Values estimated by a neural network for known or invented materials.

According to ML-r2SCAN, Ba1 Ga9 Mn2 [P6/mmm, #191] has an estimated band gap of 0.00 eV.